Machine-learning estimates, not calculations

{"compound": "β-Co(110)/MgS(100) stack", "method": "ML-predicted r²SCAN+rVV10", "remark": "this method failed a lab check: work of separation", "work per unit area to separate the interface into two free surfaces [J/m2]": 1.6}
{"compound": "Pm-3m SrHg(110) on Fm-3m Na2O(110)", "method": "ML-predicted r²SCAN+rVV10", "remark": "this method failed a lab check: work of separation", "work per unit area to separate the interface into two free surfaces [J/m2]": 1.41}
{"compound": "Ni₃Si(110)/ZnSnF₆(011̄2) stack", "method": "ML-predicted r²SCAN+rVV10", "remark": "this method failed a lab check: work of separation", "work per unit area to separate the interface into two free surfaces [J/m2]": 0.87}
{"compound": "Ta₃S₂(010)/ZrSi₂(010) stack", "method": "ML-predicted r²SCAN+rVV10", "work per unit area to separate the interface into two free surfaces [J/m2]": 1.52}
{"compound": "SrMg(110)/Ni₃P(100) stack", "method": "ML-predicted r²SCAN+rVV10", "work per unit area to separate the interface into two free surfaces [J/m2]": 2.51}
{"compound": "Pd(001) on BaWO4(001) (scheelite structure)", "method": "ML-predicted r²SCAN+rVV10", "remark": "this method failed a lab check: a work of adhesion's change between two substrates", "reversible work per unit area to separate the interface into two free surfaces [J/m2]": 0.77}
{"compound": "NiAl(110)/Na₂S(110) stack", "method": "ML-predicted r²SCAN+rVV10", "remark": "this method failed a lab check: work of separation", "work per unit area to separate the interface into two free surfaces [J/m2]": 0.67}
{"compound": "Rh(100)/FeSn(0001) stack", "method": "ML-predicted r²SCAN+rVV10", "work per unit area to separate the interface into two free surfaces [J/m2]": 4.73}
{"compound": "CaO₂(001)/RbGeI₃(110) stack", "method": "ML-predicted r²SCAN+rVV10", "work per unit area to separate the interface into two free surfaces [J/m2]": 0.19}
{"compound": "Ir(111) bonded to TaC(110)", "method": "ML-predicted r²SCAN+rVV10", "remark": "this method has passed no lab check, and failed one on pairs that react", "reversible work per unit area to separate the interface into two free surfaces [J/m2]": 5.15}
{"compound": "Al(100)/Pd₂B(110) stack", "method": "ML-predicted r²SCAN+rVV10", "work per unit area to separate the interface into two free surfaces [J/m2]": 2.77}
{"compound": "P63/mmc Ti2GaN(0001) on R-3m RbLuSe2(0001)", "method": "ML-predicted r²SCAN+rVV10", "remark": "this method failed a lab check: work of separation", "work per unit area to separate the interface into two free surfaces [J/m2]": 0.33}
{"compound": "Cd(0001) bonded to LaScO₃(100)", "method": "ML-predicted r²SCAN+rVV10", "remark": "this method failed a lab check: a work of adhesion's change between two substrates", "reversible work per unit area to separate the interface into two free surfaces [J/m2]": 0.66}
{"compound": "MnPt(110)/W₅Si₃(100) stack", "method": "ML-predicted r²SCAN+rVV10", "work per unit area to separate the interface into two free surfaces [J/m2]": 3.02}
{"compound": "La(001) on N-ended Ta2N(11−21) (ε-Fe2N structure)", "method": "ML-predicted r²SCAN+rVV10", "remark": "this method has passed no lab check, and failed one on pairs that react", "reversible work per unit area to separate the interface into two free surfaces [J/m2]": 2.5}
{"compound": "LaGaO₃(100)/YScO₃(100) stack", "method": "ML-predicted r²SCAN+rVV10", "work per unit area to separate the interface into two free surfaces [J/m2]": 3.14}
{"compound": "TiC(100)/NiSb₂(010) stack", "method": "ML-predicted r²SCAN+rVV10", "work per unit area to separate the interface into two free surfaces [J/m2]": 1.05}
{"compound": "Ir(110)/LaTe(100) stack", "method": "ML-predicted r²SCAN+rVV10", "work per unit area to separate the interface into two free surfaces [J/m2]": 2.95}
{"compound": "VB₂(101̄2)/TaMoN(001) stack", "method": "ML-predicted r²SCAN+rVV10", "work per unit area to separate the interface into two free surfaces [J/m2]": 3.29}
{"compound": "Im-3m W(111) on C2/m As2Te3(001)", "method": "ML-predicted r²SCAN+rVV10", "remark": "this method failed a lab check: work of separation", "work per unit area to separate the interface into two free surfaces [J/m2]": 3.36}
{"compound": "Ba₃V₂O₈(011̄2)/Gd₃BiO₃(100) stack", "method": "ML-predicted r²SCAN+rVV10", "work per unit area to separate the interface into two free surfaces [J/m2]": 1.21}
{"compound": "Ta(110) bonded to MoB(110)", "method": "ML-predicted r²SCAN+rVV10", "remark": "this method has passed no lab check, and failed one on pairs that react", "reversible work per unit area to separate the interface into two free surfaces [J/m2]": 4.69}
{"compound": "Pd₃Sn(111)/BaMg₂Sb₂(0001) stack", "method": "ML-predicted r²SCAN+rVV10", "remark": "this method failed a lab check: work of separation", "work per unit area to separate the interface into two free surfaces [J/m2]": 1.43}
{"compound": "HfB₂(0001)/TaB(111) stack", "method": "ML-predicted r²SCAN+rVV10", "work per unit area to separate the interface into two free surfaces [J/m2]": 5.7}